These calculated values have been blurred a little, so none is exact

Calculations on the nearest-neighbour pair of one Sr atom in place of a host Hf atom and one N atom in place of a host O atom in Hf0.5Zr0.5O2 in hafnia's polar orthorhombic form, with Hf and Zr in alternate (001) planes with approximate HSE06 (remark: the host may rearrange around N_O–Sr_Hf(+6); N_O–Sr_Hf(+6) may not be converged; the host may rearrange around N_O–Sr_Hf(+3)) yield a location of ε(+6/+3) above the valence band edge of 0.79 eV.

Calculations on tin substituting for hafnium next to interstitial nitrogen in monoclinic HfO2 with approximate HSE06 yield a 0/-1 charge-state transition energy above the VBM of 2 eV.